Machine-learning estimates for real and hypothetical materials (not first-principles results)

Al1 La3 Mg1 S7 (#2)
functional: ML-r²SCAN+rVV10
CBM effective mass: 1.44 m0

BaBi2O4 (C2/c), (10-1) surface
functional: ML-r²SCAN+U
specific surface energy: 0.24 J/m^2

Be1 O6 Y3 (110) (#2)
functional: ML-r2SCAN
specific surface energy: 0.89 J/m^2

1L-HfS2/Mo (110) interface
functional: ML-r²SCAN+rVV10
unrelaxed interfacial cleavage energy: 2.07 J/m^2

Ba2 Ge1 Pd3 (#25), neutral v(Pd), Pd-rich
functional: ML-r²SCAN+rVV10
ΔE_f: 0.94 eV

Cu3 La4 O1 (#166)
functional: ML-r2SCAN
electron-phonon resistivity at 300 K: 96 μΩ cm

SiAlBON glass (30.3 at.% Si, 3.3 at.% Al, 2.9 at.% B, 50.8 at.% O and 12.7 at.% N)
functional: ML-r²SCAN+rVV10
remark: a learned potential made the glass
formation energy per atom (E_form): -2.49 eV/atom

amorphous Mg62Si31La7 oxide
functional: an ML model of a learned potential
mass density: 3.19 g/cm3

P4/mmm NbRu (110) on Imma BaAg2 (011)
functional: ML-r²SCAN+rVV10
remark: this method failed a lab check
W_sep: 2.02 J/m^2

hafnium strontium titanium oxide glass (Sr/(Hf+Sr+Ti) = 0.21, Ti/(Hf+Sr+Ti) = 0.1)
functional: ML-r²SCAN+rVV10
remark: a learned potential made the glass
formation energy per atom (E_form): -3.64 eV/atom

Ca1 F8 Y2 (#42)
functional: ML-r2SCAN
ion-clamped dielectric constant (r²SCAN): 2.27

a-SiO2/(Mo,Rb)O_x/a-HfO2 (Mo:Rb = 75:25 in the interlayer)
functional: ML-r2SCAN
remark: a learned potential made the glass; this method failed a lab check; the HfO2 is largely crystalline
V_t shift: -0.929 V